A fitted model's guesses for real and hypothetical materials (not calculations).

Within ML-HSE06, PtCd3Cs2Se5S (P-1, triclinic) is found to have an estimated smallest direct band-gap energy Eg,dir of 1.87 eV.